# Surrogate-model predictions for possibly hypothetical materials

Q: What does ML-r²SCAN give for the (210) surface plane of PdSnTe$_3$ in Pnma, no. 62?
A: The work function φ is 4.8 eV.

Q: What does ML-r²SCAN give for ordered Al$_{0.6}$In$_{0.2}$Ga$_{0.2}$N in Cmcm, no. 63?
A: The CBM effective mass is 0.3 m_e.

Task: estimate the ML-r²SCAN result for crystalline Ta3HfN4 on amorphous Al2O3 (remark: a learned potential made the glass; this method failed a lab check).
Answer: metal gate effective work function 4.7 eV

Q: What does ML-HSE06 give for N$_\text{Se}$ in NaMg$_2$AlSe$_4$ in Pmn2$_1$, no. 31 (remark: further charges may be stable)?
A: The (-/0) charge transition level above the VBM is 0.9 eV.